Predictions of a model fitted to DFT

With ML-r2SCAN+rVV10 with HSE06 band edges, we obtain for the cubic HfRu(110)/tetragonal SrS₂(001) contact, lattice match 3 (remark: this method failed a lab check) an n-type barrier height of 1.50 eV.

Calculations on Cmcm ScGe(010) on Pnna BiNbO4(010) with ML-r2SCAN+rVV10 with HSE06 band edges (remark: this method failed a lab check) yield an n-type barrier height of 0.72 eV.

With ML-r2SCAN+rVV10 with HSE06 band edges, we obtain for Pm-3n W(110) on P3121 GeO2(10-11) (remark: this method failed a lab check) an n-type barrier height of 0.58 eV.

With ML-r2SCAN+rVV10 with HSE06 band edges, we obtain for the orthorhombic FeB(001)/tetragonal InGaP₂(001) [zincblende (100)] contact (remark: this method failed a lab check) an n-type barrier height of 1.03 eV.

With ML-r2SCAN+rVV10 with HSE06 band edges, we obtain for Pm-3n W(110) on P42/mnm MgF2(110) (remark: this method failed a lab check) an n-type barrier height of 2.54 eV.

With ML-r2SCAN+rVV10 with HSE06 band edges, we obtain for the fcc Ag(100)/PbFCl-type BaHCl(001) contact (remark: this method failed a lab check) an n-type barrier height of 1.74 eV.

With ML-r2SCAN+rVV10 with HSE06 band edges, we obtain for P63/mmc Ti2AlN(0001) on R-3m RbLaS2(10-14) (remark: this method failed a lab check) an n-type barrier height of 0.28 eV.

With ML-r2SCAN+rVV10 with HSE06 band edges, we obtain for the bcc Nb(110)/orthorhombic Te₂SO₇(010) contact (remark: this method failed a lab check) an n-type barrier height of 2.34 eV.

Calculations on the tetragonal MoO₂(100)/perovskite NdScO₃(001) contact with ML-r2SCAN+rVV10 with HSE06 band edges (remark: this method failed a lab check; 4f levels left out) yield an n-type barrier height of 3.14 eV.

Calculations on Fm-3m Cu(111) on P-31m BaSb2O6(10-11) with ML-r2SCAN+rVV10 with HSE06 band edges (remark: this method failed a lab check) yield an n-type barrier height of 1.16 eV.

With ML-r2SCAN+rVV10 with HSE06 band edges, we obtain for the fcc Au(110)/scheelite-type CaZnF₄(001) contact (remark: this method failed a lab check) an n-type barrier height of 2.22 eV.

Calculations on the cubic RhSi(111)/rhombohedral NiTiO₃(0001) contact with ML-r2SCAN+rVV10 with HSE06 band edges (remark: this method failed a lab check) yield an n-type barrier height of 1.27 eV.